Approximate values from a learned model for materials that may not exist (not first-principles results)

Be8SnTe10 (P222_1), temperature: 300 K; ML-r2SCAN meta-GGA; lattice contribution to thermal conductivity in the isotopically pure limit: 8.0 W m-1 K-1
LaO(O3) (C2/m), temperature: 300; ML-r2SCAN+rVV10; Tr(κL)/3 of the isotopically pure material at room temperature (BTE, r2SCAN functional): 3.5 W m-1 K-1